Approximate values from a learned model for known or invented materials

Formula	Symmetry	Theory	Shear modulus [GPa]
KHf3S6	P-3m1	ML-r²SCAN+rVV10	22.5
GaGeSiP	Pmn21	ML-r²SCAN+rVV10	62
Ca2Ir4Ga3Cu	Cmm2	ML-r2SCAN	42.9
Mg2NCl (magnesium nitride chloride)	R-3m	ML-r²SCAN+rVV10	58
Sc2Ni9Zn	P-43m	ML-r2SCAN	77
MnNa2F6	C2/c	ML-r²SCAN+U	18.9
Mg4CoIn	P21	ML-r2SCAN	26.0
Sc2GeO5	C2/c	ML-r²SCAN+rVV10	66